# Surrogate-model predictions for real and hypothetical materials (not first-principles results)

Q: What does ML-r²SCAN give for BaAs2O6 (space group P63/mcm)?
A: The κ_L (avg., isotopically pure, 300 K, r2SCAN-BTE) is 13 W/m-K.

Q: What does ML-r2SCAN+U give for cubic perovskite URbO₃ (T/K = 300)?
A: The phonon thermal conductivity of the isotopically pure crystal is 9 W/m-K.

Task: estimate the ML-r²SCAN result for AlAg₂BO₄ (space group Pca2₁, No. 29) (T/K = 300).
Answer: phonon thermal conductivity of the isotopically pure crystal 1.8 W/m-K

Q: What does ML-r²SCAN give for Tb₄TeH₄SeO₂ (space group P3̄m1, No. 164) (T/K = 300)?
A: The phonon thermal conductivity of the isotopically pure crystal is 8 W/m-K.